| Crystal | Space group | Case | Functional | Result |
|---|---|---|---|---|
| monoclinic Ti6V2ZnPPb | Pc, no. 7 | - | ML-r2SCAN | reflectance (633 nm) 54 % |
| monoclinic CuRuF6 | Cc, no. 9 | - | ML-r2SCAN shifted to the HSE06 gap | Abbe number 8 |
| orthorhombic Sr5Sn2P6 | Pbam, no. 55 | - | ML-r2SCAN | zero point energy 31 meV/atom |
| CoNiAl2 | P4/mmm | - | ML-r2SCAN | log moment slope with log volume 1.4 |
| monoclinic LaY2CaBi4 | P2/m, no. 10 | - | ML-r2SCAN+rVV10 | transverse sound speed 1.7 km/s |
| rhombohedral Ba2MgCo2O6 | R-3m, no. 166 | - | ML-r2SCAN+U shifted to the HSE06 gap | birefringence at long wavelengths 0.18 |
| trigonal NiGa2S4 | P-3m1, no. 164 | - | ML-r2SCAN+rVV10 | Debye temperature of the mean phonon frequency 446 K |
| Sr6CaSn(BO3)6 | R-3 | - | ML-HSE06 | predicted least direct gap 6.0 eV |
| orthorhombic La4In5S13 | Pbam, no. 55 | - | ML-r2SCAN | interband ε2 (3 eV) 3.6 |
| rhombohedral CsLuSe2 | R-3m, no. 166 | calculated at 300 K | ML-r2SCAN+rVV10 | tunnelling percent of conductivity 2 |
| tetragonal HfNiRh2 | P4/mmm, no. 123 | - | ML-r2SCAN | interband ε2 (1.25 eV) 30 |
| tetragonal LaSnPF | P4/nmm, no. 129 | - | ML-r2SCAN | rms Fermi velocity 6.9 ×10⁵ m/s |
| monoclinic SrTa2Si4O14 | Pc, no. 7 | - | ML-r2SCAN | electron density of states mass 4 m_e |
| rhombohedral Fe4Pd8GaSi3 | R-3m, no. 166 | - | ML-r2SCAN | highest plasma frequency 4.6 eV |
| orthorhombic BaNi6Al6 | Immm, no. 71 | - | ML-r2SCAN | permittivity at 633 nm (ε2) 15 |
| triclinic CrTi5(VO4)6 | P1, no. 1 | - | ML-r2SCAN+U | minimum lattice thermal conductivity 1.6 W/(m K) |